Values estimated by a neural network for real and hypothetical materials (not simulated directly)

With ML-DFT-r2SCAN, we obtain for SiLaAlON glass (22.5 at.% Si, 10 at.% La, 7.6 at.% Al, 36.5 at.% O and 23.3 at.% N) (remark: a learned potential made the glass) a predicted E$_g$ (with band tails) of 3.17 eV.
Calculations on a dilute Li impurity in Rh with ML-DFT-r2SCAN yield a dissolution energy from the elemental solute of -0.19 eV.
Calculations on Ta$_2$Ni$_3$ (I4/mmm) with ML-DFT-r2SCAN yield a plasma frequency ω$_p$ of 3.96 eV.
With ML-DFT-r2SCAN, we obtain for GdZn3N3 (P63/mmc) an electron band mass of 0.166 m_e.
With ML-r2SCAN+rVV10 with HSE06 band edges, we obtain for Ca$_2$PI(10$\bar{1}$1) grown on Bi$_2$MoO$_6$(120) a band offset VBM(Ca$_2$PI) − VBM(Bi$_2$MoO$_6$) of 2.40 eV.
With ML-DFT-r2SCAN, we obtain for Rb4HfThB4O12 (P-3m1) an electron band mass of 0.71 m_e.
With ML-DFT-r2SCAN, we obtain for CsPt2P2 (C2/m) a plasma frequency ω$_p$ of 3.62 eV.
With ML-DFT-HSE06, we obtain for a (10$\bar{2}$)-oriented GdPa$_2$Al$_{24}$O$_{42}$ surface (P2$_1$/c) (from the bulk band edges) an ionization potential (IP) of 4.09 eV.